- NaBiSe2 [Imm2]: ML-r²SCAN shifted to the HSE06 gap + SOC threshold energy for direct absorption of 1 per micrometer 0.91 eV
- triclinic C24H24F2KN8O10 [P-1]: ML-r²SCAN+rVV10 shifted to the HSE06 gap threshold energy for direct absorption of 1 per micrometer 3.32 eV
- monoclinic Mn2Pd(As2O7)2 [P21/c]: ML-r²SCAN+U shifted to the HSE06 gap threshold energy for direct absorption of 1 per micrometer 2.94 eV
- trigonal Rb4AgH5 [P3m1]: ML-r²SCAN shifted to the HSE06 gap threshold energy for direct absorption of 1 per micrometer 3.59 eV
- orthorhombic TiSn2O6 [Cmmm]: ML-r²SCAN shifted to the HSE06 gap threshold energy for direct absorption of 1 per micrometer 4.17 eV
- orthorhombic Fr9Rb6H10Br5 [Imm2]: ML-r²SCAN+rVV10 shifted to the HSE06 gap threshold energy for direct absorption of 1 per micrometer 3.73 eV
- monoclinic KNa7In2O7 [P21/c]: ML-r²SCAN shifted to the HSE06 gap threshold energy for direct absorption of 1 per micrometer 3.08 eV
- Au2MgF8 [P21/c]: ML-r²SCAN shifted to the HSE06 gap threshold energy for direct absorption of 1 per micrometer 4.38 eV
- Ba2HfTe4 [P21/m]: ML-r²SCAN+rVV10 shifted to the HSE06 gap threshold energy for direct absorption of 1 per micrometer 2.37 eV
- monoclinic RaZn2Se3 [Pm]: ML-r²SCAN+rVV10 shifted to the HSE06 gap threshold energy for direct absorption of 1 per micrometer 2.58 eV
- trigonal Cs3Pu2S9 [P-3m1]: ML-r²SCAN+rVV10 shifted to the HSE06 gap threshold energy for direct absorption of 1 per micrometer 1.41 eV
- YLa3Te6 [P21/m]: ML-r²SCAN shifted to the HSE06 gap + SOC threshold energy for direct absorption of 1 per micrometer 1.12 eV